Surrogate-model predictions for known or invented materials (not simulated directly):

ML-r2SCAN+rVV10 with HSE06 band edges run on Ga(010)–1L SnS₂ interface (remark: this method failed a lab check) finished: barrier height ΦBn = 0.8 eV
ML-r2SCAN+rVV10 with HSE06 band edges run on IrO₂(110)–1L SnS interface (remark: this method failed a lab check) finished: barrier height ΦBn = 1.1 eV
ML-r2SCAN+rVV10 with HSE06 band edges run on monolayer MoTe2 on Sb(0001) (remark: this method failed a lab check) finished: barrier height ΦBn = 0.4 eV
ML-r2SCAN+rVV10 with HSE06 band edges run on monolayer MoSe2 on NbS2 (remark: this method failed a lab check) finished: barrier height ΦBn = 1.8 eV
ML-r2SCAN+rVV10 with HSE06 band edges run on IrO₂(110)–1L MoSSe (Se side down) interface (remark: this method failed a lab check) finished: barrier height ΦBn = 1.7 eV
ML-r2SCAN+rVV10 with HSE06 band edges run on Mo(110)–1L MoSe₂ interface (remark: this method failed a lab check) finished: barrier height ΦBn = 0.8 eV
ML-r2SCAN+rVV10 with HSE06 band edges run on monolayer BiOCl on graphite (remark: this method failed a lab check) finished: barrier height ΦBn = 0.0 eV
ML-r2SCAN+rVV10 with HSE06 band edges run on NbSe₂–1L MoSSe (S side down) interface (remark: this method failed a lab check) finished: barrier height ΦBn = 1.2 eV
ML-r2SCAN+rVV10 with HSE06 band edges run on monolayer ZrS2 on Cr(110) (remark: this method failed a lab check) finished: barrier height ΦBn = 0.6 eV
ML-r2SCAN+rVV10 with HSE06 band edges run on Pb(100)–1L Sb₂Te₃ interface (remark: this method failed a lab check) finished: barrier height ΦBn = -0.2 eV
ML-r2SCAN+rVV10 with HSE06 band edges run on Ti(0001)–1L SnO interface (remark: this method failed a lab check) finished: barrier height ΦBn = 1.6 eV
ML-r2SCAN+rVV10 with HSE06 band edges run on Y(10-10)–1L SnSe interface (remark: this method failed a lab check) finished: barrier height ΦBn = 0.7 eV
ML-r2SCAN+rVV10 with HSE06 band edges run on ZrTe₂–1L MoSi₂N₄ interface (remark: this method failed a lab check) finished: barrier height ΦBn = 1.4 eV
ML-r2SCAN+rVV10 with HSE06 band edges run on CoSi₂(110)–1L MoTe₂ interface (remark: this method failed a lab check) finished: barrier height ΦBn = 0.6 eV
ML-r2SCAN+rVV10 with HSE06 band edges run on monolayer SnSe on CuZn(110) (remark: this method failed a lab check) finished: barrier height ΦBn = 0.8 eV
ML-r2SCAN+rVV10 with HSE06 band edges run on Mg(10-10)–1L Bi₂Se₃ interface (remark: this method failed a lab check) finished: barrier height ΦBn = -0.9 eV
ML-r2SCAN+rVV10 with HSE06 band edges run on monolayer GaSe on Au(111) (remark: this method failed a lab check) finished: barrier height ΦBn = 1.0 eV
ML-r2SCAN+rVV10 with HSE06 band edges run on Pt₃Sn(111)–1L BiOCl interface (remark: this method failed a lab check) finished: barrier height ΦBn = 0.3 eV
ML-r2SCAN+rVV10 with HSE06 band edges run on monolayer ZrSe3 on TaN(110) (remark: this method failed a lab check) finished: barrier height ΦBn = 0.1 eV
ML-r2SCAN+rVV10 with HSE06 band edges run on Rh(110)–1L SnO interface (remark: this method failed a lab check) finished: barrier height ΦBn = 2.1 eV
ML-r2SCAN+rVV10 with HSE06 band edges run on Bi(0001)–1L SnS₂ interface (remark: this method failed a lab check) finished: barrier height ΦBn = 0.2 eV
ML-r2SCAN+rVV10 with HSE06 band edges run on NiSi₂(110)–1L PtSe₂ interface (remark: this method failed a lab check) finished: barrier height ΦBn = 0.8 eV
ML-r2SCAN+rVV10 with HSE06 band edges run on Ru(10-10)–1L SnSe₂ interface (remark: this method failed a lab check) finished: barrier height ΦBn = 0.4 eV
ML-r2SCAN+rVV10 with HSE06 band edges run on ZrSiS–1L Bi₂Se₃ interface (remark: this method failed a lab check) finished: barrier height ΦBn = -0.5 eV
ML-r2SCAN+rVV10 with HSE06 band edges run on Y(0001)–1L SnS interface (remark: this method failed a lab check) finished: barrier height ΦBn = 0.9 eV
ML-r2SCAN+rVV10 with HSE06 band edges run on Nb(110)–1L ZrNCl interface (remark: this method failed a lab check) finished: barrier height ΦBn = -0.2 eV
ML-r2SCAN+rVV10 with HSE06 band edges run on monolayer HfS2 on Ti(0001) (remark: this method failed a lab check) finished: barrier height ΦBn = 0.6 eV
ML-r2SCAN+rVV10 with HSE06 band edges run on monolayer GaSe on NiTe2 (remark: this method failed a lab check) finished: barrier height ΦBn = 1.2 eV
ML-r2SCAN+rVV10 with HSE06 band edges run on monolayer WSe2 on Cu(111) (remark: this method failed a lab check) finished: barrier height ΦBn = 0.6 eV
ML-r2SCAN+rVV10 with HSE06 band edges run on monolayer HfSe2 on Ta2Se (remark: this method failed a lab check) finished: barrier height ΦBn = 0.2 eV
ML-r2SCAN+rVV10 with HSE06 band edges run on Td-WTe₂–1L MoSSe (Se side down) interface (remark: this method failed a lab check) finished: barrier height ΦBn = 1.0 eV
ML-r2SCAN+rVV10 with HSE06 band edges run on AuIn₂(111)–1L ZrS₃ interface (remark: this method failed a lab check) finished: barrier height ΦBn = 0.1 eV